Estimates, from a fitted model

# ML-estimated a-axis length [nm]; ML-estimated atomic volume Ω [Å³]; ML-estimated energy of formation [eV/atom]
CoTl$_2$SiSe$_4$ (I$\bar{4}$2m, no. 121) | 0.81 25.8 -0.46
Li3MgC2ClS6 (Fd-3) | 1.32 20.0 -0.94
Sr$_{0.29}$TiFe$_{0.71}$O$_3$ (P4mm, no. 99) | 0.430 10.76 -2.82
GaKGeTe$_4$ (I$\bar{4}$, no. 82) | 0.82 34.2 -0.51
YbMn12 (I4/mmm) | 0.87 13.71 -0.06
Y$_{0.85}$Al$_{0.15}$H$_{1.9}$ (Fm$\bar{3}$m, no. 225) | 0.72 11.67 -0.68
Fe$_6$InGe$_6$ (P6/mmm, no. 191) | 0.501 14.07 -0.11
Ag$_3$Co$_2$O$_4$ (P6$_3$/mmc, no. 194) | 0.313 11.76 -0.78